Calculated results with some random noise added

GaN [P63mc], Sn migration by the interstitial mechanism, wurtzite, charge +2
functional: approximate r²SCAN
migration barrier (within the (0 0 1) plane): 1.28 eV